Estimates, from a fitted model

# ML-estimated bulk modulus [GPa]; ML-estimated mean atomic volume [Å³ per atom]; ML-estimated polycrystalline shear modulus [gigapascals]; ML-estimated point of fusion [K]; ML-estimated Debye characteristic temperature [K]
SbPbS3 33.4, 25, 17.2, 913, 191
Gd2Te2O7 90, 14.8, 39.7, 1562, 316
Au0.5Pd0.5Te2 52, 26, 23.3, 943, 185
PrV3O9 70, 13.8, 26.1, 1277, 344
CsCdZn2F7 61, 14.9, 26.7, 1133, 301
B2S7Pt4 55, 18.2, 24.4, 1215, 221
Zr0.1Ti1.9N 193, 12.7, 107, 2392, 576
SrFe5Se6O24 54, 13.6, 29.7, 1018, 358